Predictions of a model fitted to DFT for real and hypothetical materials (not simulated directly)

- tetragonal Zn6FeLa [P4/nmm, No. 129]: ML-r2SCAN average interband dielectric loss factor ε″ over the 800–2500 nm band 48.7
- triclinic C20H13Br2P [P-1, No. 2]: ML-r2SCAN+rVV10 shifted to the HSE06 gap optical anisotropy Δn (589 nm) 0.36
- O2Ag4Zn3 [Fmmm]: ML-r2SCAN CIELAB lightness L* 74.3
- tetragonal Ru7Mo59Co [P4/nmm, No. 129]: ML-r2SCAN R at λ = 633 nm 63.7 %
- monoclinic LiBS4O14 [P2_1/c, No. 14]: ML-HSE06 predicted smallest valence-to-conduction band separation at the same k-point 8.01 eV
- monoclinic Ru2Cu2CP2 [C2/m, No. 12]: ML-r2SCAN Pugh ratio (K/G) 2.70
- tetragonal IrMnTi2 [P4/mmm, No. 123]: ML-r2SCAN minimum reflectance of the dip 55.7 %
- tetragonal In7AgCa2 [P-4m2, No. 115]: ML-r2SCAN C33 86 GPa
- I41/amd YSi2(001) on P63/mmc Ho(0001): ML-r2SCAN+rVV10 shortest nearest-neighbor distance across the interface 2.77 Å
- tetragonal Cu2F4H12SO4 [P-42_1c, No. 114]: ML-r2SCAN+rVV10 widest phononic band gap 1469 cm-1
- SiTe2 (0001) on top of MgPdF6 (01-12): ML-r2SCAN+rVV10 shortest nearest-neighbor distance across the interface 2.68 Å
- Li2Ca3Si3O10 [Ibam]: ML-r2SCAN highest longitudinal-optic mode frequency at the Brillouin zone centre 1097 cm-1